Properties predicted by machine learning for materials that may not exist (not simulated directly):

crystal & symmetry & system & theory & remark & result \\
\hline
tetragonal NaNdO$_{2}$ (100) & No. 141 & - & ML-r²SCAN & 4f levels left out & ionization energy 4.13 eV \\
GaAs$_{1-x}$Sb$_{x}$ (x = 0.75)/Zn$_{0.0625}$Cd$_{0.25}$Mg$_{0.6875}$Se heterostructure, coherently strained to (001)-oriented Zn$_{0.5}$Cd$_{0.5}$Se & - & - & ML-HSE06 + spin-orbit coupling & this method failed a lab check & ΔE$_{c}$ (Zn$_{0.0625}$Cd$_{0.25}$Mg$_{0.6875}$Se relative to GaAs$_{0.25}$Sb$_{0.75}$) 0.01 eV \\
KSnIn & R3m & temperature: 300 & ML-r²SCAN & - & mean κ$_{lat}$ at 300 K with no phonon–isotope scattering (r2SCAN phonon BTE) 2.06 W/mK \\
PuAl2VSi2O9 & P-1 & (100) surface, from the bulk band edges & ML-HSE06 & - & ionization energy 4.80 eV \\
cubic Y$_{6}$Mg$_{23}$Si & No. 225 & - & ML-PBEsol & - & K$_{0}$ 43.6 GPa \\
orthorhombic Cs$_{2}$Se$_{3}$(110) covered by triclinic Ca$_{2}$V$_{2}$O$_{7}$(001) & - & - & ML-r2SCAN+rVV10 & this method failed a lab check & work per unit area to separate the interface into two free surfaces 0.38 J m-2 \\
InAs/CdS heterostructure, coherently strained to (001)-oriented CdS$_{0.6875}$Se$_{0.3125}$ & - & - & ML-HSE06 + spin-orbit coupling & this method failed a lab check & ΔE$_{v}$ (InAs relative to CdS) 1.40 eV \\
orthorhombic Ba$_{2}$BiAlSe$_{5}$ & No. 62 & temperature: 300 & ML-r2SCAN+rVV10 & - & mean κ$_{lat}$ at 300 K with no phonon–isotope scattering (r2SCAN phonon BTE) 0.95 W/mK \\
monoclinic Ba$_{7}$Fe$_{6}$S$_{14}$ & No. 15 & temperature: 300 & ML-r2SCAN+rVV10 & - & mean κ$_{lat}$ at 300 K with no phonon–isotope scattering (r2SCAN phonon BTE) 0.89 W/mK \\
monoclinic Fe$_{3}$Ge$_{4}$OsS$_{4}$O$_{4}$ & No. 4 & - & ML-r2SCAN+rVV10 & - & electron effective mass 8.2 m_e \\
trigonal Hg$_{2}$(CN$_{2}$)F$_{2}$ (0001) & No. 164 & - & ML-r²SCAN & - & γ$_{surf}$ 0.13 J m-2 \\
tetragonal Ca$_{6}$Ta$_{11}$Cu$_{3}$Ge$_{12}$Ru$_{10}$ & No. 115 & - & ML-r2SCAN, from the Fermi surface & - & mean free-carrier plasma frequency ω$_{pl}$ 1.98 eV \\
monolayer phosphorene on Rh(111) & - & - & ML-r2SCAN+rVV10 & - & work of separation without relaxation 3.84 J m-2 \\
monoclinic CuTa$_{2}$NbO$_{8}$ & No. 15 & - & ML-r²SCAN & - & total (electronic + ionic) dielectric constant 30.8 \\
triclinic Mg$_{2}$Ti$_{5}$O$_{12}$ & No. 2 & - & ML-r²SCAN & - & heat of formation -3.25 eV per atom \\
ZnRh2Se4 & Fd-3m & interstitial H & ML-HSE06 & further charges may be stable & charge-state transition level (+1/0) referenced to the VBM 0.91 eV \\